Estimated by a model fitted to DFT

| Formula | Functional | Remark | Work of separation W_sep [J/m2] |
|---|---|---|---|
| Pnma ZrPtGe(100) on Cmcm ZrSi2(021) | estimated r²SCAN+rVV10 | - | 3.06 |
| R-3c LaCuO3(10-14) on P21/m ZrSe3(001) | estimated r²SCAN+rVV10 | this method failed a lab check: work of separation | 0.41 |